Estimates from a network trained on simulations for real and hypothetical materials (not first-principles results).

According to ML-r2SCAN, the a-SiO$_{2}$/a-HfO$_{2}$ heterostructure with a ternary oxide interlayer of 75 cation% Mo and 25 cation% Mg (remark: a learned potential made the glass; this method failed a lab check; the HfO2 is largely crystalline) has a change in threshold voltage of -0.246 V.
According to ML-r2SCAN, the a-SiO$_{2}$/a-HfO$_{2}$ heterostructure with a ternary oxide interlayer of 50 cation% Li and 50 cation% U (remark: a learned potential made the glass; this method failed a lab check; the HfO2 is largely crystalline) has a change in threshold voltage of -0.594 V.
At the ML-r2SCAN level, the a-SiO$_{2}$/a-HfO$_{2}$ heterostructure with a ternary oxide interlayer of 50 cation% Tb and 50 cation% Mg (remark: a learned potential made the glass; this method failed a lab check; the HfO2 is largely crystalline) shows a change in threshold voltage of -0.387 V.
At the ML-r2SCAN level, the a-SiO$_{2}$/a-HfO$_{2}$ heterostructure with a ternary oxide interlayer of 75 cation% Nd and 25 cation% Sc (remark: a learned potential made the glass; this method failed a lab check; the HfO2 is largely crystalline) shows a change in threshold voltage of -0.492 V.
According to ML-r2SCAN, the a-SiO$_{2}$/a-HfO$_{2}$ heterostructure with a ternary oxide interlayer of 50 cation% V and 50 cation% W (remark: a learned potential made the glass; this method failed a lab check; the HfO2 is largely crystalline) has a change in threshold voltage of -0.216 V.
According to ML-r2SCAN, the a-SiO$_{2}$/a-HfO$_{2}$ heterostructure with a ternary oxide interlayer of 50 cation% In and 50 cation% V (remark: a learned potential made the glass; this method failed a lab check; the HfO2 is largely crystalline) has a change in threshold voltage of -0.144 V.
According to ML-r2SCAN, the a-SiO$_{2}$/a-HfO$_{2}$ heterostructure with a ternary oxide interlayer of 75 cation% P and 25 cation% Ag (remark: a learned potential made the glass; this method failed a lab check; the HfO2 is largely crystalline) has a change in threshold voltage of -0.787 V.
At the ML-r2SCAN level, the a-SiO$_{2}$/a-HfO$_{2}$ heterostructure with a ternary oxide interlayer of 75 cation% Pr and 25 cation% Y (remark: a learned potential made the glass; this method failed a lab check; the HfO2 is largely crystalline) shows a change in threshold voltage of -0.572 V.
At the ML-r2SCAN level, the a-SiO$_{2}$/a-HfO$_{2}$ heterostructure with a ternary oxide interlayer of 75 cation% Lu and 25 cation% B (remark: a learned potential made the glass; this method failed a lab check; the HfO2 is largely crystalline) shows a change in threshold voltage of -0.204 V.
According to ML-r2SCAN, the a-SiO$_{2}$/a-HfO$_{2}$ heterostructure with a ternary oxide interlayer of 75 cation% Po and 25 cation% Zr (remark: a learned potential made the glass; this method failed a lab check; the HfO2 is largely crystalline) has a change in threshold voltage of -0.782 V.
At the ML-r2SCAN level, the a-SiO$_{2}$/a-HfO$_{2}$ heterostructure with a ternary oxide interlayer of 75 cation% Nb and 25 cation% In (remark: a learned potential made the glass; this method failed a lab check; the HfO2 is largely crystalline) shows a change in threshold voltage of -0.177 V.
According to ML-r2SCAN, an amorphous SiO$_{2}$/HfO$_{2}$ stack with a layer of radium oxide (remark: a learned potential made the glass; this method failed a lab check; the HfO2 is largely crystalline) has a change in threshold voltage of -1.120 V.
At the ML-r2SCAN level, amorphous SiO2/HfO2 with an oxide layer of 50% La and 50% Th (remark: a learned potential made the glass; this method failed a lab check; the HfO2 is largely crystalline) shows a change in threshold voltage of -0.515 V.
According to ML-r2SCAN, amorphous SiO2/HfO2 with an oxide layer of 75% Po and 25% Ga (remark: a learned potential made the glass; this method failed a lab check; the HfO2 is largely crystalline) has a change in threshold voltage of -0.720 V.
According to ML-r2SCAN, amorphous SiO2/HfO2 with an oxide layer of 50% Eu and 50% Sm (remark: a learned potential made the glass; this method failed a lab check; the HfO2 is largely crystalline) has a change in threshold voltage of -0.466 V.
At the ML-r2SCAN level, the a-SiO$_{2}$/a-HfO$_{2}$ heterostructure with a ternary oxide interlayer of 50 cation% Mo and 50 cation% Ta (remark: a learned potential made the glass; this method failed a lab check; the HfO2 is largely crystalline) shows a change in threshold voltage of -0.286 V.
At the ML-r2SCAN level, the a-SiO$_{2}$/a-HfO$_{2}$ heterostructure with a ternary oxide interlayer of 50 cation% Ag and 50 cation% La (remark: a learned potential made the glass; this method failed a lab check; the HfO2 is largely crystalline) shows a change in threshold voltage of -0.872 V.
At the ML-r2SCAN level, the a-SiO$_{2}$/a-HfO$_{2}$ heterostructure with a ternary oxide interlayer of 75 cation% Nb and 25 cation% Ta (remark: a learned potential made the glass; this method failed a lab check; the HfO2 is largely crystalline) shows a change in threshold voltage of -0.232 V.
According to ML-r2SCAN, amorphous SiO2/HfO2 with an oxide layer of 50% U and 50% Ca (remark: a learned potential made the glass; this method failed a lab check; the HfO2 is largely crystalline) has a change in threshold voltage of -0.396 V.
At the ML-r2SCAN level, the a-SiO$_{2}$/a-HfO$_{2}$ heterostructure with a ternary oxide interlayer of 50 cation% Dy and 50 cation% Pa (remark: a learned potential made the glass; this method failed a lab check; the HfO2 is largely crystalline) shows a change in threshold voltage of -0.183 V.
At the ML-r2SCAN level, the a-SiO$_{2}$/a-HfO$_{2}$ heterostructure with a ternary oxide interlayer of 75 cation% Nb and 25 cation% Lu (remark: a learned potential made the glass; this method failed a lab check; the HfO2 is largely crystalline) shows a change in threshold voltage of -0.095 V.
At the ML-r2SCAN level, amorphous SiO2/HfO2 with an oxide layer of 50% Lu and 50% Sm, at 10.9×10¹⁴ cations/cm² (remark: a learned potential made the glass; this method failed a lab check; the HfO2 is largely crystalline) shows a change in threshold voltage of -0.369 V.
At the ML-r2SCAN level, the a-SiO$_{2}$/a-HfO$_{2}$ heterostructure with a ternary oxide interlayer of 75 cation% V and 25 cation% Ge (remark: a learned potential made the glass; this method failed a lab check; the HfO2 is largely crystalline) shows a change in threshold voltage of -0.189 V.
According to ML-r2SCAN, the a-SiO$_{2}$/a-HfO$_{2}$ heterostructure with a ternary oxide interlayer of 50 cation% B and 50 cation% Nd (remark: a learned potential made the glass; this method failed a lab check; the HfO2 is largely crystalline) has a change in threshold voltage of -0.398 V.